Estimates from a network trained on simulations for known or invented materials (not calculations):

ML-DFT-r2SCAN gives Sc4Ba2Sb3O2 [I4/mmm, #139] a least unscreened plasma energy over polarisations of 0.75 eV. ML-DFT-r2SCAN predicts that MgCr3Bi [Cmcm] has a least unscreened plasma energy over polarisations of 1.39 eV.